formula, space group, functional, estimated band gap with spin-orbit coupling [eV]
CuPd5Ag2, No. 38, ML-r²SCAN, 0.00
Ni6HfMg2, No. 71, ML-r²SCAN, 0.00
HgGe2Bi2AsS7O, No. 6, ML-r2SCAN+rVV10, 0.80
Sn4NiCa, No. 63, ML-r²SCAN, 0.00
HgK2Na2Br6, No. 12, ML-r2SCAN+rVV10, 2.41
Pd2Se3, No. 60, ML-r2SCAN+rVV10, 0.00
NpLiRbSe2S, No. 12, ML-HSE, 2.12
BaSb, No. 189, ML-HSE, 0.45
ZnRh9In2, No. 123, ML-r²SCAN, 0.00
ordered CaGeTe1.5Se1.5, No. 8, ML-r2SCAN+rVV10, 0.86
Rh2Hf2Ca, No. 139, ML-r²SCAN, 0.00
ordered Rb0.5K0.5AlCl4, No. 148, ML-r2SCAN+rVV10, 6.13